ML estimates for materials that may not exist:

- monoclinic HgLi₂Se₃SnTe (110) (Cm, monoclinic): ML-r²SCAN surface energy 0.3 J/m²